The following values are all machine-learning estimates of the named functional's results, rather than calculations or measurements. Some random noise has been added.

For reference, the surrogate HSE06 neutral-state binding energy for Se at a site normally held by N as a nearest neighbour of the S-on-N substitution in cubic BN is 0.7 eV.
The surrogate HSE06 result for the neutral-pair binding energy (positive when the pair is more stable than its separate neutral parts) of P at a site normally held by N paired with substitutional H on the N site at nearest-neighbour distance in BN (P63/mmc) is about 3.7 eV.
Turning to a complex of H occupying one O site and the P-on-O substitution at nearest-neighbour separation in rock-salt MgO, the surrogate HSE06 defect-pair binding energy (all species neutral, positive for attraction) amounts to 1.1 eV.
In the surrogate HSE06 description of a complex of Li substituting for Ga and the Pd interstitial at nearest-neighbour separation in GaAs, the neutral-state binding energy is 1.79 eV.
Evaluating the neutral complex binding energy for Na at an interstitial site as a nearest neighbour of substitutional Cl on the Se site in bulk 2H-WSe2 with surrogate HSE06 gives 0.4 eV.
In the surrogate HSE06 description of the first-neighbour pair formed by a vacant O site and a single Zn interstitial in ZrO2 (P21/c), the pair binding strength (energy by which the neutral pair lies below its separate neutral constituents) is 1.99 eV.
